Estimates for ideal, clean interfaces

Hf (0001) on a TaN-terminated Ta2N (10−11) substrate by ML-predicted r2SCAN+rVV10 (remark: this method has passed no lab check, and failed one on pairs that react) -> work of interfacial separation per unit area 3.8 J m-2
LaCu2 (10-11) (P6/mmm)/Nb4N5 (100) (I4/m) by ML-predicted r2SCAN+rVV10 -> interface separation energy 2.4 J m-2
Mo3B2 (201) (P4/mbm)/CuGaSe2 (101) (I-42d) by ML-predicted r2SCAN+rVV10 (remark: this method failed a lab check: work of separation) -> interface separation energy 2 J m-2
Nb3Au (100) (Pm-3n)/CaNb2O6 (010) (Pbcn) by ML-predicted r2SCAN+rVV10 (remark: this method failed a lab check: work of separation) -> interface separation energy 2.2 J m-2